These calculated values have been blurred a little, so none is exact

Within approximate HSE06, the 1NN complex of an interstitial H atom with substitutional B on the Al site in wurtzite AlN is found to have a transition level above valence band (+1/-1) of 3.58 eV. Within approximate HSE06, a complex of one Mg atom in place of a host Ga atom and the Mg_Ga substitutional defect at nearest-neighbour separation in hexagonal GaN is found to have a transition level above valence band (-1/-2) of 1.36 eV.